Rough figures, taken from calculations and perturbed at random

GaP in F-43m, Pt migration by the interstitial mechanism, zinc-blende, charge 0 by approximate r2SCAN → kinetic barrier to long-range diffusion (in all three dimensions) 0.45 eV
HfZrO4 in Pc, gallium on the hafnium site paired with nitrogen on the oxygen site, an ordered alloy by approximate HSE06 → complex binding energy for total charge +2 1.53 eV
diamond (C), Sn on C's site next to interstitial H by approximate HSE06 → +1/0 level, VBM-referenced 2.51 eV
rutile SnO2 in P42/mnm, extra H atom between lattice sites and the Zn-on-Sn substitution side by side by approximate HSE06 (remark: the host may rearrange around Zn_Sn–H_i(+1)) → +1/0 ionization level above the VBM 0.43 eV
β-Ga2O3, Li replacing a Ga atom paired with the O vacancy by approximate HSE06 → thermodynamic +1/0 level above the valence band 0.81 eV
alpha-quartz SiO2 in P3221, N on O's site next to interstitial Na by approximate HSE06 → complex binding energy for total charge +1 0.55 eV
ZnS in F-43m, boron migration by the interstitial mechanism, zinc-blende, charge -1 by approximate HSE06 → migration enthalpy (in all three dimensions) 0.61 eV
diamond cubic Si in Fd-3m, indium in place of one silicon atom paired with selenium replacing a silicon atom by approximate HSE06 → binding energy for all-neutral constituents 2.25 eV
beta-Si3N4, nearest-neighbor pair of substitutional hafnium on the silicon sublattice and carbon at a nitrogen site by approximate HSE06 (remark: some electrons of C_N–Hf_Si(-2) may be the host's own) → energy gain upon C_N(-1) + Hf_Si(-1) → C_N–Hf_Si(-2) -1.05 eV
periclase (MgO), vacant Mg site next to a single O vacancy by approximate HSE06 → E_C − ε(-1/-2) 0.93 eV
α-GaN, 1NN complex of N at an interstitial site with an interstitial N atom by approximate HSE06 → binding energy evaluated at the valence band's top 0.93 eV
α-Al2O3, Cl on the O sublattice and Zr at a site normally held by Al on neighbouring sites by approximate HSE06 → +1/0 transition level relative to the CBM (downward) 1.22 eV